Provenance: each value below was estimated by a machine-learned model emulating the named method, and none was calculated or measured. Some random noise has been added.

The ML-r2SCAN value of the interface segregation energy (referenced to the dopant inside the semiconductor, negative if the best interface site attracts it) for a single Nb interstitial at the interface that Si(111) forms with Re (remark: an idealized interface) is -1.50 eV.
The predicted energy of segregation (dopant at the optimal interface site minus dopant in the semiconductor) for Bi occupying one Ge site where HfGe2 (C49) meets Ge(001) (remark: an idealized interface), using ML-r2SCAN, is -1.4 eV.
Result for the S interstitial placed at the Mo3Ge (A15)-on-SiGe(110) interface (remark: an idealized interface), ML-r2SCAN level, interfacial segregation energy (energy at the preferred interface site, taking the semiconductor interior as zero): about -2.2 eV.
The predicted bulk-to-interface transfer energy (dopant energy at the best interface site minus that in the semiconductor) for Mg on a host lattice site at the interface of La5Si3 on Si(001) (remark: an idealized interface), using ML-r2SCAN, is -2.2 eV.
Within ML-r2SCAN, the energy of segregation (dopant at the optimal interface site minus dopant in the semiconductor) for N at a site normally held by Si at the buried interface of Er (hcp)-covered Si(110) (remark: an idealized interface) comes to -3.89 eV.
Note that the ML-r2SCAN best-site segregation energy for an interstitial Co atom where ScIr2 meets SiGe(110) (remark: an idealized interface) is -1.8 eV.
Based on ML-r2SCAN, the bulk-to-interface transfer energy (dopant energy at the best interface site minus that in the semiconductor) for an extra C atom between lattice sites at the junction of VN and Si(110) (remark: an idealized interface) is estimated at about -1.2 eV.
In this work, the bulk-to-interface transfer energy (dopant energy at the best interface site minus that in the semiconductor) for a single Co interstitial sitting between the Bi film and the Si(001) surface (remark: an idealized interface) at the ML-r2SCAN level is -0.8 eV.
In ML-r2SCAN, the bulk-to-interface segregation energy associated with an interface between Rh and Si(001) containing an extra Au atom between lattice sites (remark: an idealized interface) is -1.76 eV.
Q: What is the ML-r2SCAN interfacial dopant segregation energy for interstitial O at the junction of V5Si3 and SiGe(110) (remark: an idealized interface)? A: -1.22 eV.
[ML-r2SCAN] The bulk-to-interface transfer energy (dopant energy at the best interface site minus that in the semiconductor) for the NbGe2 (CrSi2 type)/Si(001) heterointerface hosting the Al interstitial (remark: an idealized interface) is about -1.69 eV.
With the ML-r2SCAN functional, the interfacial dopant segregation energy for V3Si on SiGe(001) with In occupying one Si site at the interface (remark: an idealized interface) works out to -0.4 eV.
Result for one Ag atom in an interstitial position at the interface of Ge(110) with an overlayer of NiSi2 (fluorite type) (remark: an idealized interface), ML-r2SCAN level, segregation energy (best interface site versus semiconductor bulk, negative values favour pile-up): -1.4 eV.
As for interstitial Ti in the interfacial region of VGe2 (CrSi2 type)/Si(111) (remark: an idealized interface), the interfacial segregation energy with ML-r2SCAN comes out at -2.1 eV.
ML-r2SCAN | interstitial Au placed at the amorphous AlO1.29N0.14-on-Si(001) interface (remark: an idealized interface; a learned potential made the glass) | minimum segregation energy (interface minus semiconductor interior, at the most favourable site) | -1.06 eV
System: interstitial Ti at the interface between GdSi2 and Si(110) (remark: an idealized interface); functional: ML-r2SCAN; interface segregation energy: -1.9 eV.
When a substitutional In atom at the interface that Si(111) forms with V3Ge (relaxed from COD 1538974) (remark: an idealized interface) is treated with ML-r2SCAN, the solute segregation energy (energy with the dopant at its preferred interface site less that with it in the semiconductor) is -1.4 eV.
